ML estimates:

compound	space group	theory	absorption of a small sphere in water (400 to 700 nm) [μm²/μm³]
TiNbCr3Au2N12	P4mm	ML-r²SCAN	12.4